The (100) face of Cs4Te3O3 (P2_1, #4) was studied in ML-r2SCAN+rVV10, where its surface energy equals 0.24 J/m². The (130) face of Ta3CoC3 (Cmcm, #63) was studied in ML-r2SCAN meta-GGA, where its surface energy equals 1.98 J/m². Within ML-r2SCAN meta-GGA, the (100) face of Y2C (Fd-3m, #227) is found to have a surface energy of 1.05 J/m². The (112) face of MnSn7O16 (Immm, #71) was studied in ML-r2SCAN+U, where its surface energy equals 1.46 J/m². Within ML-r2SCAN meta-GGA, the (110) face of antiperovskite Dy3AlC is found to have a surface energy of 1.36 J/m². Within ML-r2SCAN meta-GGA, the (110) face of Ru2WO6 (Pbcn, #60) is found to have a surface energy of 1.32 J/m². Within ML-r2SCAN+rVV10, the (100) face of CoZn4In7Sn4As16 (I-4, #82) is found to have a surface energy of 0.84 J/m². The (10-13) surface of Mg7ZrMo6W6O4 (P-3m1) was studied in ML-r2SCAN meta-GGA, where its surface energy equals 2.16 J/m². The (001) surface of Ca2Er5Sc2Sb11 (P21/m) was studied in ML-r2SCAN+rVV10, where its surface energy equals 0.79 J/m². Within ML-r2SCAN meta-GGA, the (111) face of Sc4AsTe2S (P2/m, #10) is found to have a surface energy of 0.54 J/m². The (001) face of PbCu2O2 (C2/c, #15) was studied in ML-r2SCAN+rVV10, where its surface energy equals 0.77 J/m². Within ML-r2SCAN meta-GGA, the (0001) surface of Mg3RhSn3 (P63/mmc) is found to have a surface energy of 0.57 J/m².